Rough figures, taken from calculations and perturbed at random

h-BN, H interstitial next to N on the B site / approximate HSE (remark: the host may rearrange around N_B–H_i(-1)) / transition level below conduction band (0/-1) 1.34 eV